Surrogate-model predictions for possibly hypothetical materials

When Ra3V4O13 in C2/c is calculated with ML-HSE, the ε_inf is 3.1.
When LaIn3Sn4O14 in P4/m is calculated with ML-r²SCAN, the r2SCAN high-frequency relative permittivity is 4.4.
We ran ML-HSE on Cs6PS5I in Cc and found that its ε_inf is 3.1.
We ran ML-r²SCAN and r²SCAN+rVV10 on Mg2Te2AsPS4 in C2/m and found that its ε_inf is 7.6.
We ran ML-r²SCAN on LaScO3 in Pnma and found that its ε_inf is 4.6.
When RbGe2Se4 in P-1 is calculated with ML-r²SCAN, the r2SCAN high-frequency relative permittivity is 5.6.
When K2Pt(CN)4 in Imma is calculated with ML-r²SCAN, the r2SCAN high-frequency relative permittivity is 2.6.
We ran ML-HSE on YbAlF7 in R3m and found that its ε_inf is 2.3.
We ran ML-r²SCANh on BaZrGe3O9 in R3 and found that its ε_inf is 3.1.
We ran ML-HSE on PbTiO3 in Imma and found that its ε_inf is 6.7.
We ran ML-r²SCAN on CuMnScSe3 in P21/m and found that its r2SCAN high-frequency relative permittivity is 9.
When MgZnS2 in P-4m2 is calculated with ML-r²SCAN and r²SCAN+rVV10, the ε_inf is 4.5.
We ran ML-r²SCAN on RbSrBi in P-62m and found that its r2SCAN high-frequency relative permittivity is 7.6.
When FeCuBi2O6 in Pnma is calculated with ML-r²SCAN, the ε_inf is 10.
When Ca2BaMoO6 in P21/c is calculated with ML-HSE, the ε_inf is 4.1.
We ran ML-PBEsol+U on TaCrWO6 in Cm and found that its ε_inf is 7.1.